Estimates, from a fitted model

For each compound: ML-estimated band-gap energy [eV]; ML-estimated average atomic volume [Å³ per atom]; ML-estimated bulk modulus B [GPa]; ML-estimated Debye temperature Θ_D [K]
Sn₀.₉₂B₀.₀₈O₂ 3.89 11.6 209 529
Ba₀.₆₈₉₆Sr₁.₀₃₄₄H₂.₄₄₇Cl 3.45 18.9 35.2 289
PdSO 1.34 16.1 45.8 253
Ag₂.₉₇Cu₀.₀₃AsS₃ 2.01 21 28.4 139
Cs₂BaGe₃Se₈ 2.28 32 16.6 151
Cs2HgSnSe4 2.14 34 16.9 126
Cu₁.₈Li₀.₀₅Zn₁.₁SnS₄.₁ 1.46 20 69 307
Be0.95Mg0.05Al2O4 (Pnma) 9.01 8.2 240 1027
O6SbSr2Y 4.14 14.0 144 484
NdAlCuAg₂S₄ 2.08 20 69 259
CaSrZn₀.₃Cu₀.₇WO₆ 2.44 12.1 137 394
Fe₁.₆₂Bi₀.₁₈Ni₀.₄Al₀.₈O₄ 2.04 10.3 188 570
Li1.83Na0.17IrO3 0.34 9.4 109 405
In₂Se₂.₄Te₀.₆ 1.47 31 25.2 168
Sr₂Bi₂S₃O₂ 1.75 23 47.0 217
Al₀.₉₈In₀.₀₂P 2.49 21 89 518